Rough figures, taken from calculations and perturbed at random

According to approximate HSE06, Cl on O's site next to Mg on Al's site in α-Al2O3 (R-3c) has an E_b (isolated defects minus complex) for Cl_O⁺¹ + Mg_Al⁻¹ → (Cl_O-Mg_Al)⁰ of 0.46 eV.